# Neural-network predictions for known or invented materials (not calculations)

formula, space group, system, functional, surface energy [J/m2]
orthorhombic PdCuSbSe₃(011) surface, P2₁2₁2₁, -, ML-r²SCAN, 0.4
hexagonal AlBa₈As₇Se₁₅S₂(0001) surface, P6₃/mmc, -, ML-r²SCAN+rVV10, 0.4
tetragonal Al₂Ni₃(101) surface, P4/mbm, -, ML-r²SCAN, 2.1
Ge4Ni3S2, C2/m, (20-1) surface, ML-r²SCAN+rVV10, 0.7